# Surrogate-model predictions for known or invented materials (not calculations)

Compound & Symmetry & Case & Theory & Remark & Result \\
\hline
junction between In$_{0.25}$Al$_{0.625}$Ga$_{0.125}$As$_{0.0625}$Sb$_{0.9375}$ and AlAsSb (Sb content 75%), (001) orientation, at the in-plane lattice constant of InAs$_{0.5}$Sb$_{0.5}$ & - & - & ML-HSE06 + spin-orbit coupling & this method failed a lab check & ΔE$_v$ (first layer relative to the second layer) 0.12 eV \\
Nb5WNi2La6 & Amm2 & - & ML-r2SCAN meta-GGA & - & G 21.1 GPa \\
AlSb(110) [F$\bar{4}$3m] covered by Hf$_2$Si(001) [I4/mcm] & - & - & ML-r²SCAN+rVV10 with HSE06 band edges & this method failed a lab check & φ$_{Bn}$ 0.95 eV \\
PbPtS & Pca2$_1$, no. 29 & neutral S vacancy defect, S-rich & ML-r2SCAN meta-GGA & - & ΔE$_f$ 2.40 eV \\
Mo$_4$GeSi$_7$ & P4/mmm, no. 123 & - & ML-r2SCAN meta-GGA & - & predicted electronic band gap 0.00 eV \\
junction between GaAsSb (Sb content 50%) and InAlAs (In content 25%), (001) orientation, at the in-plane lattice constant of GaAs & - & - & ML-HSE06 + spin-orbit coupling & this method failed a lab check & ΔE$_c$ (second layer relative to the first layer) -0.04 eV \\
Ga(010) on AlF3(11−20) (rhombohedral trifluoride structure) & - & - & ML-r²SCAN+rVV10 with HSE06 band edges & - & φ$_{Bn}$ 2.17 eV \\
Sn3GeSe4 & Pm & - & ML-r²SCAN+rVV10 & without LO-TO splitting & maximum zone-center phonon frequency (no LO-TO splitting) 211 1/cm \\
SrF$_2$(111) [Fm$\bar{3}$m]/CuGaS$_2$(101) [I$\bar{4}$2d] & - & - & ML-r²SCAN+rVV10 & this method failed a lab check & ideal work of separation (W$_{sep}$) 0.43 J/m² \\
non-crystalline Pb-Zr-Si-O (cation ratio Pb:Zr:Si = 44:43:13) & - & - & ML-r²SCAN+rVV10 & a learned potential made the glass & density 6.37 g/cm³ \\
Cr$_2$SiS$_4$ & Fd$\bar{3}$m, no. 227 & - & ML-r2SCAN meta-GGA & - & bulk modulus K 85 GPa \\
In & Fm-3m & dilute Zr solute & ML-r2SCAN meta-GGA & - & enthalpy of dissolution of the solute from its elemental form -0.46 eV \\